Rough figures, taken from calculations and perturbed at random.

The approximate r2SCAN (VASP, on a learned potential's structure, coarse mesh) segregation energy per defect for the H-segregated Σ5(310) GB of W (2-fold cell, interstitial position 1) is -1.38 eV.
The table lists the approximate DFT-r2SCAN segregation energy per defect for the Mo Σ17(410) GB with interstitial C at site 1 as about -2.43 eV.
When a Σ5(310) grain boundary in Mo with P for its tight atom is treated with approximate DFT-r2SCAN, the segregation energy per defect is -2.50 eV.
At the approximate r2SCAN (Ansatz, on a learned potential's structure, mesh ang: 32) level, the segregation energy per defect for a (11-23) grain boundary in Ru with interstitial C at site 2 is -1.49 eV.
In the approximate r2SCAN (Ansatz, on a learned potential's structure, mesh ang: 32) description of the Cu Σ17(530) GB with interstitial C at site 1, the segregation energy per defect is about -0.85 eV.
Density functional theory with approximate DFT-r2SCAN puts the segregation energy per defect for a Σ19(116) grain boundary in Cu, second form, with C in hole 3 and C for its roomy atom and its tight atom taken out at -1.01 eV.
Note on a Σ5(310) Mo GB with P_Mo at the compressed site: segregation energy per defect with approximate r2SCAN (Ansatz, relaxing) is about -3.0 eV.
In the approximate DFT-r2SCAN description of Cu Σ13(134) GB + S_Cu (open site), the segregation energy per defect is about -0.44 eV.
For the Ru (10-12) grain boundary (structure 2) with interstitial C at site 3 and substitutional C at the loose site, the segregation energy per defect expected from approximate r2SCAN (Ansatz, on a learned potential's structure, grain ang: 14, mesh ang: 32, relaxed ang: 9) is -0.1 eV.
For a Σ = 5 (310) boundary in tungsten containing chlorine in interstitial void 1, the segregation energy per defect at the approximate r2SCAN (Ansatz, relaxing) level of theory is about -3.71 eV.
Going by approximate r2SCAN (Ansatz, on a learned potential's structure, mesh ang: 32), the segregation energy per defect for a (10-15) grain boundary in Ru with C in hole 1 and O for its tight atom should be about -1.29 eV.
